Q: What does ML-HSE06, of the electrons alone, at long wavelengths give for Sr3Al2Se6 (P-4, #81)?
A: The birefringence is 0.033.

Task: estimate the ML-DFT-HSE06 result for TiPO4 (Cmcm).
Answer: birefringence 0.079

Q: What does ML-DFT-r2SCAN give for GeTi3O8 (P6_3/mcm, #193)?
A: The birefringence is 0.149.

Task: estimate the ML-DFT-HSE06 result for SrMoO2Cl (Cmcm, #63).
Answer: birefringence 0.174

Task: estimate the ML-DFT-r2SCAN result for RaBaOTe (P6_3mc, #186).
Answer: birefringence 0.100

Q: What does ML-DFT-HSE06 give for BiSnTlO4 (P2_1, #4)?
A: The birefringence is 0.088.

Task: estimate the ML-r2SCANh, of the electrons alone, at long wavelengths result for ordered ZnSi0.4Sn0.6As1.2P0.8 (P2_1/c, #14).
Answer: birefringence 0.111

Q: What does ML-DFT-HSE06 give for InTiTaO6 (P4_2nm, #102)?
A: The birefringence is 0.131.

Q: What does ML-r2SCAN, of the electrons alone, at long wavelengths give for AmNbO4 (Cmc21)?
A: The birefringence is 0.100.

Task: estimate the ML-DFT-r2SCAN result for Na5TaO5 (C2/c).
Answer: birefringence 0.045

Task: estimate the ML-DFT-r2SCAN result for Cu2HgCSe2S2 (C2, #5).
Answer: birefringence 0.310

Task: estimate the ML-DFT-HSE06 result for Sc2(CO2)3 (Pccm).
Answer: birefringence 0.202

Task: estimate the ML-DFT-HSE06 result for CaIn2O4 (Pbcm).
Answer: birefringence 0.037

Task: estimate the ML-DFT-r2SCAN result for LiHIrO3 (P2_12_12_1, #19).
Answer: birefringence 0.543

Q: What does ML-DFT-HSE06 give for CrMoF7 (P-1, #2)?
A: The birefringence is 0.063.

Q: What does ML-r2SCAN, of the electrons alone, at long wavelengths give for Bi2O2(SeO3) (C2, #5)?
A: The birefringence is 0.151.

Q: What does ML-r2SCAN and r2SCAN+rVV10 give for Sn2Sr3GeTe6 (C2/m)?
A: The birefringence is 0.302.

Task: estimate the ML-DFT-HSE06 result for Zr11NbO24 (P1, #1).
Answer: birefringence 0.068

Q: What does ML-r2SCAN, of the electrons alone, at long wavelengths give for SrBi(O2)2 (Pmmn)?
A: The birefringence is 0.423.

Task: estimate the ML-DFT-HSE06 result for La2NiPdO6 (P2_1/c, #14).
Answer: birefringence 0.035

Q: What does ML-DFT-HSE06 give for Y2Te2S (Cmcm, #63)?
A: The birefringence is 0.112.

Task: estimate the ML-DFT-HSE06 result for Fe15RuP64 (C2, #5).
Answer: birefringence 0.050

Q: What does ML-r2SCAN, of the electrons alone, at long wavelengths give for BaGe2O4 (P2_1/c, #14)?
A: The birefringence is 0.060.

Q: What does ML-DFT-HSE06 give for CaMn2AsO4 (C2, #5)?
A: The birefringence is 0.266.

Task: estimate the ML-DFT-HSE06 result for NaV(SeO4)2 (R-3, #148).
Answer: birefringence 0.073

Task: estimate the ML-DFT-r2SCAN result for tristrontium tungstate (R-3, #148).
Answer: birefringence 0.029

Q: What does ML-DFT-HSE06 give for YScIn6O12 (Pna2_1, #33)?
A: The birefringence is 0.015.

Q: What does ML-r2SCAN, of the electrons alone, at long wavelengths give for K3AlSi2O6F2 (P-3m1, #164)?
A: The birefringence is 0.012.

Task: estimate the ML-DFT-r2SCAN result for ordered Sr0.5Ca0.5O2 (P-1, #2).
Answer: birefringence 0.121

Q: What does ML-DFT-HSE06 give for Sb2AsS2O4 (Amm2, #38)?
A: The birefringence is 0.445.

Task: estimate the ML-DFT-HSE06 result for Lu3Hf2CuPt4O17 (P1, #1).
Answer: birefringence 0.155

Q: What does ML-DFT-HSE06 give for LaGd(BO3)2 (R-3, #148)?
A: The birefringence is 0.083.